Estimates, from a fitted model

# ML-estimated formation enthalpy [eV/atom]; ML-estimated volume per atom [Å³]; ML-estimated Young modulus [GPa]; ML-estimated melting point [K]
LiAgS: -0.78 17.51 57 1156
Ni4As2O9: -1.45 10.46 180 1802
Ge2Rh3: -0.54 14.21 185 1567
Sb4 Te5: -0.12 31.9 46.4 850
Ba4Si2S3O17: -2.72 14.14 79 1414
gold(I) oxide (Au2O): -0.01 17.88 17.8 1071
Ir0.24Cr0.76O2 (P42/mnm): -1.75 9.84 260 1737
K5Al3F14 (potassium aluminum fluoride): -3.60 14.74 45.2 998